{"formula": "Cu3Au(111) on a CaZrO3(001) substrate", "xc": "ML-r2SCAN+rVV10 with HSE06 band edges", "Schottky barrier to the conduction band [eV]": 2.08}
{"formula": "Cu(001) on an YF3(001) substrate", "xc": "ML-r2SCAN+rVV10 with HSE06 band edges", "Schottky barrier to the conduction band [eV]": 4.21}
{"formula": "Ir(111) on a ZnTiO3(0001) substrate", "xc": "ML-r2SCAN+rVV10 with HSE06 band edges", "Schottky barrier to the conduction band [eV]": 2.64}
{"formula": "Pb(111) on a LiTaO3(11−20) substrate", "xc": "ML-r2SCAN+rVV10 with HSE06 band edges", "Schottky barrier to the conduction band [eV]": 0.94}
{"formula": "Pd(111) on a SrO(001) substrate", "xc": "ML-r2SCAN+rVV10 with HSE06 band edges", "Schottky barrier to the conduction band [eV]": 2.85}
{"formula": "W(110) on a Sr2TiO4(001) substrate", "xc": "ML-r2SCAN+rVV10 with HSE06 band edges", "Schottky barrier to the conduction band [eV]": -0.19}
{"formula": "Cr(110) on a Li-terminated LiAlO2(101) substrate", "xc": "ML-r2SCAN+rVV10 with HSE06 band edges", "Schottky barrier to the conduction band [eV]": 1.86}
{"formula": "Ag(001) on a Na2O(110) substrate", "xc": "ML-r2SCAN+rVV10 with HSE06 band edges", "Schottky barrier to the conduction band [eV]": 1.24}